Estimates, from a fitted model

compound | ML-estimated thermal conductivity [W m⁻¹ K⁻¹]
PTe3Zn | 1.24
GeHfPd | 4.61
SmLaO3 | 2.14
Ni5PSn3 | 16.9
ClCs3O7Sr2Zr2 | 1.03
InLiO12Ta4 (P-1) | 2.86
AgCl3Rb2 | 0.58
Cd3GdSeTe5Tm | 0.68
BiCdK | 1.34
Sr3As4S9 (Pna21) | 0.98
F3H4NOZr | 1.46
LaTaS4 | 1.13
Tb2MnMgO6 | 2.63
Sc0.1Ga0.9N | 19.6
CuO0.9Se0.1 | 1.96
Ca4GdBi3O10 (Cm) | 1.20
O4Sr2W | 7.9
CeOPSe2 | 1.23
CrGeO3 | 8.3
HoNdO3 | 2.18
BiHfOs | 8.1
BiLiO | 17.4
Ce0.94In0.06Cd0.7Sb2 | 1.77
Al2Ir | 51
AuBe2F2O3Rb | 2.71
Ru0.85Sn0.15 | 20.0
Ba4ErNd3O10 | 1.05
Al0.8B0.2As | 17.0
Ag3Cs3F6Mo2O6 | 0.57
chalcopyrite-type BeP2Si | 61
AgAs2CdNd | 1.49
CuSi3 (Im-3) | 10.2